Within ML-r2SCAN+rVV10, WNi2Ge2Se [P2_1/m] is found to have a Drude plasma energy ħΩ_p of 2.50 eV.

Ni6PtAu5 [Cmmm] was studied in ML-r2SCAN, where its Drude plasma energy ħΩ_p equals 5.05 eV.

ScTiPt6 [P4/mmm] was studied in ML-r2SCAN, where its Drude plasma energy ħΩ_p equals 3.58 eV.

Within ML-r2SCAN, WCrGaC [Pna2_1] is found to have a Drude plasma energy ħΩ_p of 2.53 eV.

LaMgIn3 [I4mm] was studied in ML-r2SCAN, where its Drude plasma energy ħΩ_p equals 3.48 eV.

Na3PuTi2Ir6 [C2/m] was studied in ML-r2SCAN+rVV10, where its Drude plasma energy ħΩ_p equals 2.53 eV.

Within ML-r2SCAN, MoCo3 [P6_3/mmc] is found to have a Drude plasma energy ħΩ_p of 2.58 eV.

Within ML-r2SCAN+rVV10, NbRe3Pd5Au7Se8 [Pmma] is found to have a Drude plasma energy ħΩ_p of 1.87 eV.

Sr4La8MgCo2Cu6 [Amm2] was studied in ML-r2SCAN, where its Drude plasma energy ħΩ_p equals 1.80 eV.

Within ML-r2SCAN, Ba2In2Sn3 [C2/m] is found to have a Drude plasma energy ħΩ_p of 3.22 eV.

NaBa3C [P6_3/mmc] was studied in ML-r2SCAN+rVV10, where its Drude plasma energy ħΩ_p equals 2.00 eV.

NaZnBi6 [R3m] was studied in ML-r2SCAN+rVV10, where its Drude plasma energy ħΩ_p equals 3.83 eV.

Ta5CrMn4 [P4/mmm] was studied in ML-r2SCAN, where its Drude plasma energy ħΩ_p equals 4.24 eV.

Within ML-r2SCAN, Sc2Re3N4 [P41212] is found to have a Drude plasma energy ħΩ_p of 1.85 eV.

Rh2AgB [R3m] was studied in ML-r2SCAN, where its Drude plasma energy ħΩ_p equals 5.96 eV.

Within ML-r2SCAN, MnRh4ZnGa2 [P4/mmm] is found to have a Drude plasma energy ħΩ_p of 4.00 eV.

Within ML-r2SCAN, Ca3O2 [P4/nmm] is found to have a Drude plasma energy ħΩ_p of 2.66 eV.

Within ML-r2SCAN+rVV10, ordered Ba2.4Ca1.6CuBr3 [Pm-3m] is found to have a Drude plasma energy ħΩ_p of 1.48 eV.

PdGe2 [Pnnm] was studied in ML-r2SCAN+rVV10, where its Drude plasma energy ħΩ_p equals 4.99 eV.

Ru4Sb3 [C2/m] was studied in ML-r2SCAN, where its Drude plasma energy ħΩ_p equals 2.62 eV.

LaV3Cu11Ni4Au3 [R-3m] was studied in ML-r2SCAN, where its Drude plasma energy ħΩ_p equals 2.41 eV.

Sr2La8Mg13In3 [R-3c] was studied in ML-r2SCAN, where its Drude plasma energy ħΩ_p equals 1.75 eV.

La2Ga5Cu7SiPd [I4mm] was studied in ML-r2SCAN, where its Drude plasma energy ħΩ_p equals 5.02 eV.

Within ML-r2SCAN, from the Fermi surface, TiIn3 [I4/mmm] is found to have a directionally averaged Drude plasma energy of 3.50 eV.